Estimates, from a fitted model

For each compound: ML-estimated thermal conductivity [W/mK]; ML-estimated θ_D [kelvins]
CuLaTe2: 1.12 213
BaAg2GeTe4: 0.52 146
Cs3Fe2S4: 1.46 173
IrSb2.99P0.01: 14.8 272
tetragonal CoB2 (cobalt diboride) (I4/mmm): 42.0 802
GdNiGa2: 17.2 303
FeSbS3: 2.09 254
ordered Cs0.5Na0.5I: 0.63 122
GeIr2O6: 26.5 473
BaTi0.9O0.1S3: 0.376 281
Mg3Sb1.9Bi0.1: 1.45 222
Yb5In2Bi6: 5.4 144
ordered Zn0.2Cd0.8Se0.6Te0.4: 1.90 184
Sr0.7Ba0.3AgAs: 1.53 225
Na2ZnBi2Se5: 0.52 184
TbSbS: 12.8 263